Within ML-DFT-HSE06, the (010) surface of LuTlF6 in Pnma (from the bulk band edges) is found to have a valence band maximum below the vacuum level of 11.11 eV. Within ML-DFT-HSE06, the (010) C18H12Dy2O14 surface in P-1, No. 2 (from the bulk band edges) (remark: 4f levels left out) is found to have a valence band maximum below the vacuum level of 7.19 eV. Within ML-DFT-HSE06, the (100) surface of SrCo4O8 in C2/m (from the bulk band edges) is found to have a valence band maximum below the vacuum level of 5.71 eV. Within ML-DFT-HSE06, the (11-1) TaNb3As4O18 surface in P1, No. 1 (from the bulk band edges) is found to have a valence band maximum below the vacuum level of 8.69 eV.